# Learned estimates of DFT results for materials that may not exist

ML-r2SCAN meta-GGA run on cubic ReTeSe in F-43m, (110) surface, from the bulk band edges finished: ionization potential (IP) = 4.75 eV
ML-r2SCAN meta-GGA run on monoclinic intermetallic BiAu2 in C2/m finished: enthalpy of formation = 0.03 eV per atom